crystal  symmetry  system  method  migration barrier [eV]
tetragonal YCuBi2  P4/nmm  migration of the Y vacancy, path: the easiest  ML-r2SCAN on a learned potential's paths  1.57